README: all listed values are machine-learned estimates of what the stated method would give and should not be cited as calculations or measurements. Some random noise has been added.

The estimated HSE06 data give the binding energy for neutral pair from neutral constituents (energy cost of separating the pair) for the O_Si-In_Ge complex in zinc-blende GeSi (an ordered alloy) as 2.18 eV.
In the case of LaAlO₃(101̄4) (rhombohedral perovskite structure) coated with Ag(111), with Cl at a coverage of 0.36 ML at the boundary (remark: this method failed a lab check: a work of adhesion's change between two substrates), the relaxed separation energy per unit area from estimated r²SCAN+rVV10 is 0.6 J/m².
With exchange and correlation described by estimated HSE06, the interstitial binding energy (relative to the existing neutral cluster and a distant neutral interstitial, positive if bound) for interstitial Cr trapped by the B3V cluster in diamond cubic Si (Fd-3m) is about 3.1 eV.
Turning to In substituting for Si sitting between the W film and the SiGe(110) surface (remark: an idealized interface), the estimated r2SCAN dopant segregation energy (positive if the dopant prefers the semiconductor interior to every interface site) amounts to -0.77 eV.
